Machine-learning estimates, not calculations

Pm-3n Nb3Pt(110) on Fm-3m Pt(110)
functional: ML-estimated r2SCAN+rVV10
work of separation: 5.73 J/m²

Pt (111) on top of Re (10-11)
functional: ML-estimated r2SCAN+rVV10
work of separation: 6.19 J/m²

MgF2 (110) on top of YNiSb (110)
functional: ML-estimated r2SCAN+rVV10
work of separation: 1.18 J/m²

Pm-3m HfRu(100) on P42/mnm MgTa2O6(100)
functional: ML-estimated r2SCAN+rVV10
remark: this method failed a lab check: work of separation
work of separation: 2.44 J/m²

P63/mmc Ti(10-11) on Pnnm InS(101)
functional: ML-estimated r2SCAN+rVV10
remark: this method failed a lab check: work of separation
work of separation: 3.53 J/m²

Ho (0001) on top of LaMg2 (100)
functional: ML-estimated r2SCAN+rVV10
work of separation: 2.08 J/m²

YAg (100) on top of GaS (0001)
functional: ML-estimated r2SCAN+rVV10
remark: this method failed a lab check: work of separation
work of separation: 1.13 J/m²

NiSi2 (111) on top of PtSn2 (110)
functional: ML-estimated r2SCAN+rVV10
work of separation: 1.59 J/m²

CuAu (101)–MgF2 (101) interface
functional: ML-estimated r2SCAN+rVV10
remark: this method failed a lab check: a work of adhesion's change between two substrates
work of separation: 0.49 J/m²

hexagonal MoTe2 (0001) on top of Na3P (0001)
functional: ML-estimated r2SCAN+rVV10
work of separation: 0.38 J/m²

Ta5Si3 (110) on top of Ta (100)
functional: ML-estimated r2SCAN+rVV10
work of separation: 4.56 J/m²

Cs2S (101) on top of AgScO2 (0001)
functional: ML-estimated r2SCAN+rVV10
work of separation: 1.47 J/m²

Pm-3m VTc(110) on P3121 AlPO4(0001)
functional: ML-estimated r2SCAN+rVV10
remark: this method failed a lab check: work of separation
work of separation: 1.79 J/m²

Fm-3m Au(111) on Pm-3m ErMg(100)
functional: ML-estimated r2SCAN+rVV10
work of separation: 3.39 J/m²

CaNb2O4 (100) on top of InP (100)
functional: ML-estimated r2SCAN+rVV10
work of separation: 1.31 J/m²

ZnTe (110) on top of K2S3 (010)
functional: ML-estimated r2SCAN+rVV10
work of separation: 0.38 J/m²

CuInSe2 (110) on top of TlI (111)
functional: ML-estimated r2SCAN+rVV10
work of separation: 0.35 J/m²

Ti (10-10) on top of InAs (100)
functional: ML-estimated r2SCAN+rVV10
remark: this method failed a lab check: work of separation
work of separation: 3.06 J/m²

TiSi (210) on top of Nb2Se3 (10-1)
functional: ML-estimated r2SCAN+rVV10
work of separation: 0.96 J/m²

SiSe2 (100) on top of GaSb (100)
functional: ML-estimated r2SCAN+rVV10
work of separation: 0.21 J/m²

LaMg2 (110) on top of VTc (110)
functional: ML-estimated r2SCAN+rVV10
work of separation: 3.02 J/m²

Ta5B6 (010) on top of ThN (100)
functional: ML-estimated r2SCAN+rVV10
work of separation: 3.1 J/m²

tetragonal YSi2 (101) on top of MgNb2O6 (100)
functional: ML-estimated r2SCAN+rVV10
remark: this method failed a lab check: work of separation
work of separation: 1.65 J/m²

MoSi2 (110) on top of NiTe2 (0001)
functional: ML-estimated r2SCAN+rVV10
work of separation: 1.32 J/m²

RbF (100) on top of ZnSe (110)
functional: ML-estimated r2SCAN+rVV10
work of separation: 0.2 J/m²

trigonal SiO2 (01-11) on top of trigonal La2O3 (0001)
functional: ML-estimated r2SCAN+rVV10
work of separation: 2.7 J/m²

I41/amd LuVO4(100) on I-42m Zr3GeO8(101)
functional: ML-estimated r2SCAN+rVV10
work of separation: 1.22 J/m²

SrCuAs (0001) on top of SrF2 (111)
functional: ML-estimated r2SCAN+rVV10
work of separation: 0.54 J/m²

P63/m Nb3Se4(11-20) on I4/mmm In(110)
functional: ML-estimated r2SCAN+rVV10
work of separation: 0.57 J/m²

SrSn (010) on top of CoAl (110)
functional: ML-estimated r2SCAN+rVV10
work of separation: 1.39 J/m²

Pm-3m ZrIr3(111) on F-43m CdTe(111)A
functional: ML-estimated r2SCAN+rVV10
remark: this method failed a lab check: work of separation
work of separation: 1.66 J/m²

P63/mcm Zr5Si3(10-11) on Pm-3m CuAu3(110)
functional: ML-estimated r2SCAN+rVV10
work of separation: 3.6 J/m²